A fitted model's guesses for known or invented materials

Task: estimate the ML-DFT (r2SCAN) result for H30C19O10 (P2_1).
Answer: electronic permittivity by r2SCAN 2.36

Task: estimate the ML-r2SCAN with hybrid band edges result for a Ga0.6Ta0.4O2/Ge gate stack (remark: a learned potential made the glass; this method failed a lab check).
Answer: electron barrier 1.71 eV

Q: What does ML-DD-r2SCANH give for TlInGaI3 (P2_1/m)?
A: The predicted band gap is 2.14 eV.

Task: estimate the ML-DFT (r2SCAN) result for Zn2Sr3Te5 (C2).
Answer: shear modulus 16.2 GPa

Task: estimate the ML-DFT (r2SCAN) result for Na2Ta5C6 (R-3m).
Answer: plasma frequency 3.22 eV

Q: What does ML-DFT (r2SCAN) give for the Rh–In exchange defect in Rh3In2Sn2 (C2/m) (charge: 0)?
A: The energy to exchange two nearby atoms is 2.13 eV.

Task: estimate the ML-r2SCAN+rVV10 result for MgMn8Zn18Au3Se6 (Cmm2).
Answer: bulk modulus 73 GPa

Q: What does ML-DFT (r2SCAN) give for Cd15SnTe16 (I-43m)?
A: The static dielectric constant is 11.9.

Q: What does ML-DFT (r2SCAN) give for Rh4PtMg4Ga7Ge2 (P4/mmm)?
A: The shear modulus is 38.4 GPa.

Task: estimate the ML-DFT (r2SCAN) result for TmTaO4 (thulium orthotantalate) (I4_1/amd).
Answer: mean lattice thermal conductivity with one isotope of each element at 300 K by the Boltzmann equation in r2SCAN 5.7 W/(m K)

Task: estimate the ML-hybrid DFT (HSE06) result for Ba2Zr3O8 (Cmm2).
Answer: static dielectric constant 25.1

Task: estimate the ML-r2SCAN+rVV10, averaged at 300 K result for Ca2ZnSe3 (Cc).
Answer: mean hole mass 1.57 mₑ

Q: What does ML-r2SCAN+rVV10 with HSE06 band edges give for a substitutional Al impurity at the Mg site in MgZnSe2 (Cm) (remark: further charges may be stable)?
A: The transition level above valence band (+1/0) is 2.95 eV.

Task: estimate the ML-r2SCAN+rVV10 result for a-As5Te42Se6S47 (remark: a learned potential made the glass).
Answer: Young's modulus 15.8 GPa

Q: What does ML-r2SCAN+rVV10 with HSE06 band edges give for a CsCl-type SmRh(110) contact to cubic NaF(100) (remark: this method failed a lab check; 4f levels left out)?
A: The electron barrier is 1.80 eV.

Q: What does ML-r2SCAN+rVV10 give for dilute-limit Ca incorporation in Bi (elemental bismuth) (R-3m)?
A: The heat of solution from its element is -0.98 eV.